Surrogate-model predictions for real and hypothetical materials (not calculations)

When SrAuP2Ge (space group I4mm) is calculated with ML-DFT (r2SCAN), the modulus of rigidity is 29.0 GPa.

We ran ML-HSE06 + SOC on In0.625Ga0.375As0.5625Sb0.4375/In0.5625Ga0.4375As on InP0.9375Sb0.0625(001) (remark: this method failed a lab check) and found that its valence band discontinuity ΔEv (positive if higher in the first layer) is 0.50 eV.

When the (010) facet of CaBe(GeO3)2 (space group Pc) is calculated with ML-DFT (r2SCAN), the ionization energy is 7.00 eV.

We ran ML-hybrid DFT (HSE06) on CuZn2AlSb4 (space group P-42m) and found that its predicted bandgap is 0.00 eV.